Rough figures, taken from calculations and perturbed at random

approximate HSE06 run on 4H-SiC, P on Si's site next to interstitial F finished: binding energy (positive if they attract) (P_Si(+1) + F_i(-1) → P_Si–F_i(0)) = -0.28 eV
approximate HSE06 run on wurtzite GaN, extra, interstitial N atom paired with an extra, interstitial N atom finished: complex binding energy, N_i(0) + N_i(0) → N_i–N_i(0) = 1.51 eV
approximate HSE06 run on β-Ga2O3, aluminum at a gallium site next to hafnium on the gallium site finished: binding energy (Fermi level at mid-gap) = 0.1 eV
approximate HSE06 run on α-quartz SiO2 (space group P3221), Al-on-Si substitution immediately neighbouring the N-on-O substitution finished: fixed-charge binding energy (q = +1) = 2.18 eV
approximate HSE06 run on zircon-type HfSiO4, complex of Al on the Si site and Y substituting for Hf finished: binding energy (positive if they attract) (between neutral defects) = 0.17 eV
approximate HSE06 run on polar orthorhombic HfO2, nearest-neighbor pair of an oxygen atom at an interstitial site and substitutional silicon on the hafnium sublattice (remark: some electrons of Si_Hf–O_i(-4) may be the host's own) finished: binding energy (positive if they attract) (Fermi level at the conduction band's bottom) = 0.35 eV
approximate HSE06 run on HfZrO4 (space group Pc), W on the Hf sublattice immediately neighbouring Y substituting for Hf, an ordered alloy (remark: the host may rearrange around Y_Hf(+1)) finished: binding energy for E_F pinned at the host's own trapped hole's level = 0.32 eV